Rough figures, taken from calculations and perturbed at random.

In the case of a Ru (10-14) grain boundary with C at interstitial sites 1 and 3 and O at interstitial site 2, the ΔE_seg per defect from approximate r²SCAN (VASP, on a learned potential's structure, coarse mesh) is about -1.37 eV.
What does approximate r²SCAN (VASP, on a learned potential's structure, coarse mesh) give for the ΔE_seg per defect of the O-doped Rh Σ11(113) GB (interstitial site 1)? -1.06 eV.
For a Σ11(113) grain boundary in iridium with silicon replacing the host atom at the most spacious site, the ΔE_seg per defect at the approximate LDA (VASP, on a learned potential's structure, mesh ang: 32) level of theory is -0.38 eV.
Q: What is the approximate r²SCAN (VASP, on a learned potential's structure, coarse mesh) ΔE_seg per defect for a Σ9(114) grain boundary in Mo with S for its roomy atom? A: -1.64 eV.
Within approximate r²SCAN, the ΔE_seg per defect for the Mo Σ5(210) grain boundary with O at interstitial site 2 comes to -2.54 eV.
The approximate r²SCAN (VASP) result for the ΔE_seg per defect of the Co Σ5(310) grain boundary with C at interstitial site 1 is -1.1 eV.
Approximate r²SCAN (VASP, on a learned potential's structure, mesh ang: 48) predicts the ΔE_seg per defect for a Σ17(530) copper grain boundary with oxygen segregated to interstitial site 1 to be -1.2 eV.
